ML estimates for known or invented materials (not first-principles results):

Calculations on Sn at the In position in indium trifluoride (InF3) (No. 167) (optimal growth conditions for forming the defect) with ML-r²SCAN with HSE06 band edges (remark: further charges may be stable) yield a formation energy with Fermi level in mid gap of -1.70 eV.
With ML-r²SCAN+rVV10 with HSE06 band edges, we obtain for K at the Ra position in RaIr2P2 (No. 154) (optimal growth conditions for forming the defect) (remark: further charges may be stable) a formation energy with Fermi level in mid gap of 0.03 eV.
With an ML model of the study of a defect (r²SCAN, against HSE06's band edges), we obtain for interstitial H in ZnBe3Te4 (No. 156) (remark: further charges may be stable) a defect's formation energy in mid-gap, under the growth that favours it of 1.32 eV.
With ML-r²SCAN+rVV10 with HSE06 band edges, we obtain for F at the Te position in BiSiTe3 (No. 148) (optimal growth conditions for forming the defect) (remark: further charges may be stable) a formation energy with Fermi level in mid gap of 1.45 eV.